| Formula | Functional | Remark | E$_{c}$ − E$_{F}$ at the interface [eV] |
|---|---|---|---|
| Al(001) on NaCl(001) (rock salt structure) | ML-r²SCAN+rVV10 with HSE06 band edges | - | 3.25 |
| ScZn/CdS(0001) stack | ML-r²SCAN with HSE06 band edges | this method failed a lab check | -0.31 |